Values estimated by a neural network for known or invented materials (not simulated directly):

Crystal, Space group, Theory, Formation energy [eV/atom]
ScZr3Pd12, P4/mmm, ML-r2SCAN, -0.87
Sn2SrO3, Pnma, ML-r2SCAN, -1.95
Ru3MgH, Amm2, ML-r2SCAN, 0.00
Sr6Sb2PS, P2_1/c, ML-r2SCAN+rVV10, -1.41